# Estimates from a network trained on simulations (not first-principles results)

## tetragonal Sn₂InY (space group P4/mmm)
ML-r²SCAN results
hyperbolic spectral bandwidth Δ(ħω): 0.000 eV

## orthorhombic Ti₆FePd₅ (space group Cmmm)
ML-r²SCAN results
hyperbolic spectral bandwidth Δ(ħω): 0.000 eV

## hexagonal Ga₃InNi₂Sc₃ (space group P6̄2m)
ML-r²SCAN results
hyperbolic spectral bandwidth Δ(ħω): 0.081 eV

## tetragonal Co₅MoTi₆ (space group P4/mmm)
ML-r²SCAN results
hyperbolic spectral bandwidth Δ(ħω): 0.000 eV

## tetragonal MgAs₂Te (space group P4/mmm)
ML-r²SCAN results
hyperbolic spectral bandwidth Δ(ħω): 0.001 eV

## hexagonal Bi₂BeFr (space group P6/mmm)
ML-r²SCAN+rVV10 results
hyperbolic spectral bandwidth Δ(ħω): 1.159 eV

## tetragonal Ir₃Zr₂NSb₄ (space group P4̄m2)
ML-r²SCAN results
hyperbolic spectral bandwidth Δ(ħω): 0.000 eV

## tetragonal CoMgY₂La (space group P4/mmm)
ML-r²SCAN results
hyperbolic spectral bandwidth Δ(ħω): 0.000 eV

## V4Nb3Pt2 (space group P-3m1)
ML-r²SCAN results
hyperbolic spectral bandwidth Δ(ħω): 0.000 eV

## tetragonal Zn₄AgCa₂Si₃ (space group P4̄m2)
ML-r²SCAN results
hyperbolic spectral bandwidth Δ(ħω): 0.311 eV

## hexagonal RhNi₆Cr (space group P6̄m2)
ML-r²SCAN results
hyperbolic spectral bandwidth Δ(ħω): 0.000 eV

## Ca3Ga4Si2 (space group C2/m)
ML-r²SCAN results
hyperbolic spectral bandwidth Δ(ħω): 0.001 eV

## tetragonal GaCrHf₂ (space group P4/mmm)
ML-r²SCAN results
hyperbolic spectral bandwidth Δ(ħω): 0.000 eV

## orthorhombic Ni₃₃Co₆Nb₃Zr₈Ca₄ (space group C222₁)
ML-r²SCAN results
hyperbolic spectral bandwidth Δ(ħω): 0.000 eV

## monoclinic In₂Au₅Tc₅ (space group C2/m)
ML-r²SCAN results
hyperbolic spectral bandwidth Δ(ħω): 0.000 eV

## BaAg3In (space group I4mm)
ML-r²SCAN results
hyperbolic spectral bandwidth Δ(ħω): 0.000 eV